Machine-learning estimates, not calculations

Task: estimate the ML-estimated hybrid DFT (HSE06) result for N incorporated on the Se sublattice complexed with a Cr interstitial in 2H-tungsten(IV) selenide.
Answer: E<sub>bind</sub> for E<sub>F</sub> at the CBM (positive means attraction) 0.72 eV

Q: What does surrogate hybrid DFT (HSE06) give for Cd on Ga's site next to interstitial Cl in wurtzite GaN in P63mc?
A: The E<sub>bind</sub> for neutral pair from neutral constituents (positive means attraction) is 2.78 eV.

Q: What does estimated hybrid DFT (HSE06) give for a Li interstitial complexed with a N interstitial in quartz (silicon(IV) oxide) in P3<sub>2</sub>21?
A: The E<sub>bind</sub> for (Li<sub>i</sub>-N<sub>i</sub>) (q = +2) formed from Li<sub>i</sub> (q = +1) + N<sub>i</sub> (q = +1) (positive means attraction) is -1.13 eV.

Q: What does ML-hybrid DFT (HSE06) give for K incorporated on the Hf sublattice complexed with an O vacancy defect in hafnium(IV) oxide in Pca2<sub>1</sub> (remark: shallow levels aren't counted)?
A: The trap level E<sub>t</sub> − E<sub>v</sub> (2-/-) is 4.63 eV.

Q: What does ML-hybrid DFT (HSE06) give for Mo on Ga's site next to Sn on Ga's site in β-Ga2O3 in C2/m (remark: shallow levels aren't counted)?
A: The trap level E<sub>t</sub> − E<sub>v</sub> (2+/3+) is 1.71 eV.

Q: What does ML-estimated hybrid DFT (HSE06) give for W incorporated on the Zr sublattice complexed with Zn incorporated on the Zr sublattice in ordered Hf<sub>0.5</sub>Zr<sub>0.5</sub>O<sub>2</sub> in Pc (compositionally ordered alloy)?
A: The E<sub>bind</sub> for Fermi level at the host's own trapped hole's level (positive means attraction) is 0.16 eV.

Task: estimate the ML-predicted hybrid DFT (HSE06) result for P incorporated on the Zn sublattice complexed with a H interstitial in zinc-blende ZnSe in F-43m.
Answer: E<sub>bind</sub> for neutral pair from neutral constituents (positive means attraction) 2.15 eV

Q: What does ML-predicted hybrid DFT (HSE06) give for Vac<sub>B</sub>-mediated Ca<sub>B</sub> diffusion in boron monoarsenide in F-43m (zinc-blende, q = -2)?
A: The migration barrier is 3.78 eV.

Task: estimate the surrogate hybrid DFT (HSE06) result for C incorporated on the Ti sublattice complexed with a Li interstitial in anatase (titanium(IV) oxide) (remark: shallow levels aren't counted).
Answer: trap level E<sub>t</sub> − E<sub>v</sub> (+/2+) 0.66 eV

Task: estimate the estimated hybrid DFT (HSE06) result for Ta incorporated on the Si sublattice complexed with a C interstitial in beta-trisilicon tetranitride.
Answer: E<sub>bind</sub> for (Ta<sub>Si</sub>-C<sub>i</sub>) (q = +2) formed from Ta<sub>Si</sub> (q = +1) + C<sub>i</sub> (q = +1) (positive means attraction) -0.14 eV

Task: estimate the surrogate DFT (r2SCAN) result for Hf diffusing interstitially in yttrium aluminium garnet in Ia-3d (garnet, q = +4).
Answer: migration barrier 1.63 eV

Task: estimate the ML-hybrid DFT (HSE06) result for La on W's site next to interstitial F in 2H-WS2 in P63/mmc.
Answer: E<sub>bind</sub> for (La<sub>W</sub>-F<sub>i</sub>) (q = 0) formed from La<sub>W</sub> (q = +1) + F<sub>i</sub> (q = -1) (positive means attraction) 1.24 eV

Q: What does ML-estimated hybrid DFT (HSE06) give for Al on C's site next to Ca on C's site in C in Fd-3m (remark: shallow levels aren't counted)?
A: The trap level E<sub>t</sub> − E<sub>v</sub> (2-/-) is 5.21 eV.

Task: estimate the ML-estimated DFT (r2SCAN) result for Pt migration by the interstitial mechanism in Si2N2O in Cmc21 (orthorhombic, charge +2).
Answer: migration barrier 0.86 eV

Task: estimate the ML-predicted hybrid DFT (HSE06) result for N incorporated on the O sublattice complexed with Sr incorporated on the Al sublattice in θ-aluminum(III) oxide in C2/m.
Answer: E<sub>bind</sub> for neutral pair from neutral constituents (positive means attraction) 1.51 eV

Q: What does ML-predicted hybrid DFT (HSE06) give for Zn incorporated on the B sublattice complexed with a H interstitial in h-boron nitride?
A: The E<sub>bind</sub> for neutral pair from neutral constituents (positive means attraction) is 4.67 eV.

Q: What does ML-predicted hybrid DFT (HSE06) give for Mn incorporated on the Al sublattice complexed with O incorporated on the N sublattice in 2H-aluminium nitride?
A: The E<sub>bind</sub> for (Mn<sub>Al</sub>-O<sub>N</sub>) (q = 0) formed from Mn<sub>Al</sub> (q = -1) + O<sub>N</sub> (q = +1) (positive means attraction) is 1.11 eV.

Q: What does ML-estimated hybrid DFT (HSE06) give for C incorporated on the O sublattice complexed with a C interstitial in rutile germanium(IV) oxide in P4<sub>2</sub>/mnm?
A: The E<sub>bind</sub> for E<sub>F</sub> at the CBM (positive means attraction) is 2.38 eV.

Task: estimate the ML-hybrid DFT (HSE06) result for Sr incorporated on the Zr sublattice complexed with interstitial O in monoclinic zirconium(IV) oxide in P2<sub>1</sub>/c (remark: shallow levels aren't counted).
Answer: trap level E<sub>t</sub> − E<sub>v</sub> (2-/0) 1.72 eV

Task: estimate the ML-predicted hybrid DFT (HSE06) result for Ge incorporated on the Al sublattice complexed with In incorporated on the Al sublattice in rhombohedral lanthanum aluminium oxide in R-3c.
Answer: E<sub>bind</sub> for E<sub>F</sub> at the VBM (positive means attraction) -0.08 eV

Q: What does surrogate hybrid DFT (HSE06) give for Na incorporated on the Hf sublattice complexed with Ta incorporated on the Hf sublattice in hafnon (hafnium(IV) silicate) (remark: shallow levels aren't counted)?
A: The trap level E<sub>t</sub> − E<sub>v</sub> (2-/0) is 1.33 eV.

Q: What does ML-hybrid DFT (HSE06) give for F incorporated on the O sublattice complexed with Ta incorporated on the In sublattice in bixbyite diindium trioxide?
A: The E<sub>bind</sub> for neutral pair from neutral constituents (positive means attraction) is -0.84 eV.

Q: What does ML-estimated hybrid DFT (HSE06) give for C diffusing interstitially in elemental silicon in Fd-3m (diamond-cubic, q = -1)?
A: The migration barrier is 0.69 eV.

Q: What does ML-predicted hybrid DFT (HSE06) give for B incorporated on the Ge sublattice complexed with P incorporated on the Ge sublattice in zinc-blende Si<sub>0.5</sub>Ge<sub>0.5</sub> (compositionally ordered alloy)?
A: The E<sub>bind</sub> for E<sub>F</sub> at midgap (positive means attraction) is 0.2 eV.

Task: estimate the ML-predicted hybrid DFT (HSE06) result for Al incorporated on the Si sublattice complexed with Na incorporated on the Si sublattice in 4H-carborundum.
Answer: E<sub>bind</sub> for (Al<sub>Si</sub>-Na<sub>Si</sub>) (q = -1) formed from Al<sub>Si</sub> (q = -1) + Na<sub>Si</sub> (q = 0) (positive means attraction) 0.13 eV

Q: What does ML-estimated hybrid DFT (HSE06) give for C incorporated on the O sublattice complexed with S incorporated on the O sublattice in wurtzite zinc monoxide in P6<sub>3</sub>mc?
A: The E<sub>bind</sub> for E<sub>F</sub> at midgap (positive means attraction) is 0.44 eV.

Q: What does ML-estimated hybrid DFT (HSE06) give for Be incorporated on the Al sublattice complexed with S incorporated on the As sublattice in cubic aluminium arsenide?
A: The E<sub>bind</sub> for (Be<sub>Al</sub>-S<sub>As</sub>) (q = 0) formed from Be<sub>Al</sub> (q = -1) + S<sub>As</sub> (q = +1) (positive means attraction) is 0.62 eV.

Q: What does ML-predicted hybrid DFT (HSE06) give for Nb incorporated on the Y sublattice complexed with interstitial O in cubic yttrium sesquioxide in Ia-3?
A: The E<sub>bind</sub> for E<sub>F</sub> at midgap (positive means attraction) is 1.52 eV.

Task: estimate the surrogate hybrid DFT (HSE06) result for As incorporated on the P sublattice complexed with Ta incorporated on the In sublattice in zinc-blende indium monophosphide in F-43m (remark: shallow levels aren't counted).
Answer: trap depth E<sub>c</sub> − E<sub>t</sub> (+/2+) 0.44 eV

Q: What does ML-predicted hybrid DFT (HSE06) give for P on Sb's site next to interstitial F in zinc-blende GaSb in F-43m?
A: The E<sub>bind</sub> for neutral pair from neutral constituents (positive means attraction) is 0.2 eV.

Q: What does estimated hybrid DFT (HSE06) give for Mo incorporated on the Zn sublattice complexed with Mo incorporated on the Zn sublattice in zinc telluride in F-43m (remark: shallow levels aren't counted)?
A: The trap depth E<sub>c</sub> − E<sub>t</sub> (+/2+) is 1.9 eV.

Q: What does ML-predicted hybrid DFT (HSE06) give for Br on O's site next to Li on In's site in InGaZnO4 in P2/m (an ordered alloy)?
A: The E<sub>bind</sub> for (Br<sub>O</sub>-Li<sub>In</sub>) (q = 0) formed from Br<sub>O</sub> (q = +1) + Li<sub>In</sub> (q = -1) (positive means attraction) is 1.7 eV.